Machine-learned estimates follow: all values approximate what the named method would give, and none is a calculation or measurement. Some random noise has been added.

The estimated r2SCAN interfacial segregation energy (energy at the preferred interface site, taking the semiconductor interior as zero) for one C atom in an interstitial position where YGe meets Si(111) (remark: an idealized interface) is about -2.3 eV.
Estimated HSE06 | one Cl atom in place of a host Sb atom directly beside an interstitial Ti atom in GaSb | binding energy (separated minus paired, all defects neutral) | 0.9 eV
Question: For cubic BN with an interstitial Ti atom sitting right next to the Cr interstitial, what is the binding energy (separated minus paired, all defects neutral) in estimated HSE06? Answer: about 4.1 eV.
Estimated HSE06 | a complex of one vacancy and two Sb and one Be on adjoining lattice sites in Si (Fd-3m) | total binding energy (fully separated minus clustered, neutral charge states throughout) | 4.6 eV
For the segregation energy (negative when the best interface site is more stable than a site inside the semiconductor) for a substitutional Te atom sitting between the amorphous SrO film and the SiGe(001) surface (remark: an idealized interface; a learned potential made the glass), the estimated r2SCAN value is -0.8 eV.
For the solute segregation energy (energy with the dopant at its preferred interface site less that with it in the semiconductor) of Bi substituting for Si located at the Si(001)/Mg boundary (remark: an idealized interface), estimated r2SCAN yields about -1.69 eV.
When a single Ni atom replacing Si immediately neighbouring the vanadium interstitial in SiGe (F-43m) is treated with estimated HSE06, the defect-pair binding energy (all species neutral, positive for attraction) is about 1.9 eV.
When Zr at an interstitial site and a single Fe interstitial side by side in AlN (P63mc) is treated with estimated HSE06, the complex binding energy (sum of the two neutral formation energies minus that of the neutral pair) is 0.9 eV.
Using estimated r2SCAN, we find that the energy of segregation (dopant at the optimal interface site minus dopant in the semiconductor) for Zr at an interstitial site where NbSi2 meets SiGe(001) (remark: an idealized interface) is -2.5 eV.
Turning to the W interstitial at the interface of Si(001) with an overlayer of ZrNi3 (remark: an idealized interface), the estimated r2SCAN interfacial segregation energy (energy at the preferred interface site, taking the semiconductor interior as zero) amounts to -2.13 eV.
In this work, the binding energy (drop in energy from two distant neutral defects to one neutral pair) for Fe on the Si sublattice and Sb on the Si sublattice in adjacent positions in the SiGe, ordered as zinc blende (the real alloy is random) lattice at the estimated HSE06 level is 1.30 eV.
We report the estimated r2SCAN segregation energy (negative when the best interface site is more stable than a site inside the semiconductor) for the Cu interstitial at the interface between RhSi and Si(001) (remark: an idealized interface) as about -1.9 eV.
For the segregation energy per atom (most stable interface position minus a position inside the semiconductor) of a substitutional As atom at the junction of GdSi2 and Si(001) (remark: an idealized interface), estimated r2SCAN yields -1.61 eV.
Estimated HSE06 | a single F interstitial added to the vacancy-centred BeV cluster in Ge | neutral-interstitial binding energy | 2.5 eV
Using estimated r2SCAN, we find that the segregation energy (energy change on moving the dopant from inside the semiconductor to its most stable interface site) for the V2B3 (relaxed from COD 1510956)/Si(001) interface with substitutional Te on the Si site (remark: an idealized interface) is -1.8 eV.
At the estimated HSE06 level, the defect-pair binding energy for the nearest-neighbour configuration of the B interstitial and the Hf_Ti substitutional defect in rutile TiO2 (remark: all defects neutral) is about 0.6 eV.
If estimated r2SCAN is used for the Na(110)/Sc2O3(110) (bixbyite structure) boundary decorated with H at 1.42 monolayer coverage (remark: not checked against measurements), the resulting interfacial work of separation (both surfaces relaxed, impurity retained by the one that binds it more strongly) is about 0.73 J/m2.
The relaxed separation work that estimated r2SCAN+rVV10 assigns to the Zn(0001)-on-TiO2(110) (rutile structure) interface carrying Cr at 2.6 atoms per nm² (remark: this method failed a lab check: a work of adhesion's change between two substrates) is 1.0 J/m2.
